Machine-learning estimates, not calculations

Q: What does ML-estimated HSE06 give for a N interstitial defect neighboring a vacancy on the S sublattice (N_i–V_S) in 2H-MoS2 (remark: shallow levels aren't counted)?
A: The transition level above valence band (+1/0) is 0.27 eV.

Q: What does ML-predicted HSE06 give for a substitutional O impurity at the N site neighboring a substitutional In impurity at the Si site (ON–InSi) in beta-Si3N4 (remark: shallow levels aren't counted)?
A: The transition level above valence band (0/-2) is 4.57 eV.

Q: What does ML-predicted HSE06 give for an O self-interstitial neighboring a substitutional Sc impurity at the Hf site (O_i–Sc_Hf) in hafnon (HfSiO4) (remark: shallow levels aren't counted)?
A: The transition level above valence band (+1/0) is 0.95 eV.

Q: What does surrogate HSE06 give for an O self-interstitial neighboring a K interstitial defect (O_i–K_i) in α-quartz SiO2 (remark: shallow levels aren't counted)?
A: The transition level above valence band (0/-1) is 3.25 eV.

Q: What does estimated HSE06 give for K on Al's site next to N on O's site in rhombohedral LaAlO3 [R-3c] (remark: shallow levels aren't counted)?
A: The transition level above valence band (+4/+3) is 0.44 eV.

Q: What does surrogate HSE06 give for a substitutional In impurity at the Zn site neighboring a substitutional C impurity at the O site (InZn–CO) in wurtzite ZnO [P63mc] (remark: shallow levels aren't counted)?
A: The transition level above valence band (+3/+1) is 0.3 eV.

Q: What does ML-estimated HSE06 give for a substitutional Lu impurity at the Al site neighboring a substitutional Cd impurity at the Al site (LuAl–CdAl) in α-Al2O3 (remark: shallow levels aren't counted)?
A: The transition level above valence band (0/-1) is 1.21 eV.

Q: What does ML-estimated HSE06 give for a vacancy on the Zn sublattice neighboring a substitutional Re impurity at the Zn site (VZn–ReZn) in zincblende ZnSe (remark: shallow levels aren't counted)?
A: The transition level above valence band (-1/-2) is 2.37 eV.

Task: estimate the surrogate HSE06 result for Ta on Zr's site next to interstitial Ni in monoclinic ZrO2 [P21/c] (remark: shallow levels aren't counted).
Answer: transition level above valence band (+3/+2) 2.03 eV

Task: estimate the surrogate HSE06 result for Ba on Y's site next to S on O's site in cubic Y2O3 [Ia-3] (remark: shallow levels aren't counted).
Answer: transition level above valence band (+3/+1) 1.41 eV

Task: estimate the ML-HSE06 result for interstitial Cu next to interstitial N in diamond cubic Si [Fd-3m] (remark: shallow levels aren't counted).
Answer: transition level above valence band (+2/+1) 0.01 eV

Task: estimate the estimated HSE06 result for a Co interstitial defect neighboring a substitutional Se impurity at the O site (Co_i–Se_O) in anatase TiO2 (remark: shallow levels aren't counted).
Answer: transition level above valence band (+6/+5) 1.24 eV

Task: estimate the ML-estimated HSE06 result for a substitutional Sr impurity at the Ge site neighboring a substitutional Mg impurity at the Ge site (SrGe–MgGe) in α-quartz GeO2 [P3121] (remark: shallow levels aren't counted).
Answer: transition level above valence band (0/-1) 2.71 eV

Task: estimate the ML-predicted HSE06 result for Ti on In's site next to a vacancy of In in CuAu-I ordered InGaAs2 [P-4m2] (an ordered alloy) (remark: shallow levels aren't counted).
Answer: transition level above valence band (-1/-2) 0.56 eV

Q: What does ML-HSE06 give for a Be interstitial defect neighboring a substitutional Ta impurity at the Sc site (Be_i–Ta_Sc) in cubic Sc2O3 [Ia-3] (remark: shallow levels aren't counted)?
A: The transition level above valence band (+4/+2) is 3.87 eV.

Q: What does surrogate HSE06 give for Cl on C's site next to F on Si's site in 4H-SiC [P63mc] (remark: shallow levels aren't counted)?
A: The transition level above valence band (0/-1) is 2.85 eV.